Surrogate-model predictions for possibly hypothetical materials (not simulated directly).

We ran ML-r²SCAN on Fe3PdZr2 (space group P6_3/mmc) and found that its imaginary dielectric function ε_2 (interband only) at 1.25 eV is 41.
When O5PdU (space group Pcca) is calculated with ML-r2SCAN+U, the universal anisotropy is 2.5.